Values estimated by a neural network for known or invented materials (not simulated directly).

ML-r²SCAN+rVV10 with HSE06 band edges run on P-3m1 ZrTe2(0001) on Pnma Sr2Si(100), fit 3 (remark: this method failed a lab check) finished: electron barrier = 0.8 eV
ML-r²SCAN+rVV10 with HSE06 band edges run on tetragonal WSi2(001) contact on tetragonal Cu2ZnGeS4(001) (remark: this method failed a lab check) finished: electron barrier = 0.6 eV
ML-r²SCAN+rVV10 with HSE06 band edges run on WC-type MoP(10-10) contact on tetragonal AlInAs2(112) [zincblende (110)], fit 4 (remark: this method failed a lab check) finished: electron barrier = 0.4 eV
ML-r²SCAN+rVV10 with HSE06 band edges run on fcc Co(110) contact on orthorhombic RuAs2(010) (remark: this method failed a lab check) finished: electron barrier = 0.0 eV
ML-r²SCAN+rVV10 with HSE06 band edges run on cubic TaC(100) contact on cubic BeS(111)A, fit 3 (remark: this method failed a lab check) finished: electron barrier = 1.7 eV
ML-r²SCAN+rVV10 with HSE06 band edges run on fcc Au(111) contact on chalcopyrite CuAlTe2(001) (remark: this method failed a lab check) finished: electron barrier = 1.6 eV
ML-r²SCAN+rVV10 with HSE06 band edges run on hexagonal BaAg5(11-21) contact on rhombohedral LiTaO3(11-20) (remark: this method failed a lab check) finished: electron barrier = 0.7 eV
ML-r²SCAN+rVV10 with HSE06 band edges run on tetragonal WB(112) contact on InSe(0001) (P-6m2) (remark: this method failed a lab check) finished: electron barrier = -0.1 eV
ML-r²SCAN+rVV10 with HSE06 band edges run on α-Ga(001) contact on monoclinic HfS3(001) (remark: this method failed a lab check) finished: electron barrier = 0.2 eV
ML-r²SCAN+rVV10 with HSE06 band edges run on P-3m1 HfTe2(0001) on P63/m Si3N4(10-10) (remark: this method failed a lab check) finished: electron barrier = 4.3 eV
ML-r²SCAN+rVV10 with HSE06 band edges run on rhombohedral Bi(0001) contact on tetragonal BaSe3(001) (remark: this method failed a lab check) finished: electron barrier = 0.3 eV
ML-r²SCAN+rVV10 with HSE06 band edges run on Im-3m Nb(110) on C2/c LaNbO4(010), fit 2 (remark: this method failed a lab check) finished: electron barrier = 0.8 eV